| Crystal | Symmetry | System | Method | Remark | Result |
|---|---|---|---|---|---|
| amorphous Si50Al45Lu5 oxide | - | - | ML-r2SCAN | a learned potential made the glass | static dielectric constant 5.92 |
| monoclinic CaBiO4(001) surface | P2/c | from the bulk band edges | ML-HSE06 | - | valence band maximum below the vacuum level 7.98 eV |
| cubic MgCu2Si | Fm-3m | - | ML-r2SCAN, quasi-harmonic to first order | - | mean linear thermal expansion coefficient at 300 K from r2SCAN 23.6 ppm/°C |
| tetragonal K4CuP5O15Cl | P4 | - | ML-r2SCAN | - | average electron effective mass 29 m_e |